Estimates, from a fitted model

For each compound: ML-estimated optical dielectric constant; ML-estimated formation energy [eV/at.]; ML-estimated E_g [eV]
Ta₂MgPb₃O₉ = 5.6 -2.37 3.7
Ir₃NiO₆ = 9.2 -0.88 0.9
Y3O4 = 3.76 -3.91 5.3
Cd₀.₃Mg₀.₇F₂ = 1.96 -3.43 9.0
V₂.₂₉Cr₀.₂₈₅Bi₀.₀₁₅Mn₀.₄₁O₅ (space group C2/c) = 5.8 -2.49 1.1
Fe₀.₅₇Cu₀.₄₃Cr₂S₄ (space group Fd-3m) = 11.6 -0.81 0.71
SnAs2S6 (space group R3) = 7.2 -0.24 2.1
La₀.₉₈Sc₀.₀₂As = 14.3 -1.67 0.39
Al₀.₃₂Sc₀.₃₂In₀.₁₃Ga₀.₂₃N = 6.0 -1.30 3.3
Cd₀.₈₂Zn₀.₁₈As₂ = 11.0 -0.11 1.0
Hf₂Sr₃Te₇ = 9.5 -1.43 0.57
Sr₃MgSiN₄ = 4.84 -1.15 2.7
MgSrFe8O14 = 5.4 -1.98 2.0
Ni₂Al₁₂La₄Ba₃O₂₉ = 3.18 -3.33 4.3
WMg₃N₄ = 4.61 -1.00 3.5
Li3Al3Mo2S10 = 5.7 -1.21 2.1
Fe₄Se₃S = 9.5 -0.41 0.8
Bi₂NiS₃Se₇Sn₆ = 15.8 -0.42 0.59
Nb₂S₄PdSe₂ = 14.8 -0.88 0.76
LiAl₃HCN₅ = 3.45 -0.96 4.8
Cu2ZnSnS0.82Se3.18 = 8.6 -0.50 1.1
PtCdCa₃O₆ = 4.36 -2.29 2.6
Al₀.₆₄In₀.₁₁₉₆Tl₀.₀₁₀₄Ga₀.₂₃N = 4.60 -1.19 4.1
HoLiS₂ = 5.1 -2.10 3.5
GaHoBa₂Se₅ = 5.8 -1.86 2.2
Ta₃Cl₈ = 5.8 -1.44 1.2
ZrCa₃O₅ = 3.72 -3.50 5.3
Cd0.86Ni0.14O = 5.2 -1.29 2.2
Ni₃Al₂Sb₂I₁₈ = 5.5 -0.45 1.6
NiSm₂O₄ (space group I4/mmm) = 4.77 -3.01 3.2
IMn (space group F-43m) = 5.2 -0.50 3.2
Dy₂Ge₂Te₇ = 10.9 -0.77 0.44